Estimates for ideal, clean interfaces

hexagonal Mg(0001) on cubic LaMg(110) / ML-estimated r2SCAN+rVV10 / work of separation (WoS) 1.49 J m⁻²